SrSiO3 (100) on a Ni4Ta2O9 (0001) (P-3c1) substrate | ML-r²SCAN+rVV10 with HSE06 band edges | valence offset (film less substrate): -1.29 eV
SrCaHf2O6 (P2_1/c), at 300 kelvin | ML-r2SCAN meta-GGA | isotopically pure lattice thermal conductivity: 3.6 W/(m K)
Ba3RaSr6TeO22 (P-3m1) | ML-r2SCAN meta-GGA | shear modulus: 40.9 GPa
TiNi3 (R-3m) | ML-r2SCAN meta-GGA | formation energy: -0.43 eV/atom
Ta3Cr (R-3m) | ML-GGA-PBEsol | formation energy: 0.03 eV/atom
AgCrSnS3 (Cmcm) | ML-r2SCAN meta-GGA | electronic permittivity: 11.2
Al2AsP (I4/mcm) | ML-r2SCAN meta-GGA | electronic permittivity: 7.79
amorphous Si76Al13B11 oxynitride with 7% N | ML-r²SCAN+rVV10 (remark: a learned potential made the glass) | formation energy: -2.78 eV/atom
Ga2SiS (I-42d), S on Ga's site | ML-DD-RSH-CAM (remark: further charges may be stable) | transition level above valence band (0/-1): 0.64 eV
ζ-Fe2N-structured Mo2C (110)/Zn (0001) interface | ML-r²SCAN+rVV10 (remark: this method failed a lab check) | work of separation: 2.97 J/m²
trirutile ZnTa2O6, C substitutional on O | ML-HSE06 hybrid DFT (remark: further charges may be stable) | transition level above valence band (0/-1): 2.42 eV
beta-Cd(OH)2 | ML-HSEsol | formation energy: -1.11 eV/atom
Zn8(SO)(O2)7 (P-1), at 300 kelvin | ML-r2SCAN meta-GGA | isotopically pure lattice thermal conductivity: 2.82 W/(m K)
glassy 66Ga2O3–34Ta2O5 (mol%) | ML-HSE06 hybrid DFT (remark: a learned potential made the glass) | estimated gap with tail states: 4.67 eV
SrMgTe2 (P-3m1), N substitutional on Te | ML-HSE06 hybrid DFT (remark: further charges may be stable) | transition level above valence band (0/-1): 0.32 eV
Si1−xSnx (x = 0.3125)/Si1−xGex (x = 0.0625) interface, (001) orientation, at the in-plane lattice constant of GaAs0.1875P0.8125 | ML-HSE06 + spin-orbit coupling (remark: this method failed a lab check) | electron barrier from the first layer into the second: 0.01 eV